crystal; space group; system; theory; remark; result
Zn0.625Cd0.375Se/AlAs on InP(001); -; -; ML-HSE06+SOC; this method failed a lab check; band offset CBM(AlAs) − CBM(Zn₀.₆₂₅Cd₀.₃₇₅Se) 0.43 eV
PuNi2Si2; I4/mmm; -; ML-DFT-r2SCAN; -; E_form -0.73 eV per atom
WCuO₃F₂; P2₁/m; one copper and one tungsten atom with their lattice sites swapped, charge: 0; ML-DFT-r2SCAN; -; formation energy of a close antisite pair 4.67 eV
ScLa₄Te₅; I4/mmm; -; ML-r2SCAN+rVV10; -; predicted band-gap energy 0.00 eV
Sr₅Si₂N₆; C2/m; -; ML-DFT-r2SCAN; -; hole effective mass m_h* 1.72 m0
Mn3InO; Pm-3m; -; ML-DFT-r2SCAN; -; average linear thermal expansivity at T = 300 K 15.7 ×10⁻⁶ K⁻¹
fluorine in molybdenum at 400 K; -; -; ML-DFT-r2SCAN; -; ΔG_seg (bulk → GB) -2.68 eV
MgCa₂S₃; Cc; -; ML-r2SCAN+rVV10; -; predicted band-gap energy 3.45 eV
Mn₃SiS₂F₆; C2; -; ML-r2SCAN+U; without LO-TO splitting; ω_max(Γ) 746 1/cm
Ir₂Mg₃Ca₆O₉F₇; Cm; -; ML-DFT-r2SCAN; without LO-TO splitting; ω_max(Γ) 690 1/cm
Sr6PuMnO12; R-3; -; ML-DFT-r2SCAN; without LO-TO splitting; ω_max(Γ) 661 1/cm
Ru₂Ta₃; Cmmm; -; ML-r2SCAN, from the Fermi surface; -; average plasma frequency ω_p 4.39 eV
Cs4RbPrBi2O7; P212121; (010) surface; ML-DFT-r2SCAN; 4f levels left out; VBM depth below vacuum 3.38 eV
ZnGeFe₂O₆; R3̄; -; ML-r2SCAN+U; without LO-TO splitting; ω_max(Γ) 694 1/cm
NbAs(001) on top of SrBi₂O₄(100); -; -; ML-r2SCAN+rVV10 with HSE06 band edges; this method failed a lab check; Φ_Bn 0.45 eV
BaCaSrAsP; Cmc2₁; -; ML-r2SCAN and r2SCAN+rVV10; -; ε_inf 7.07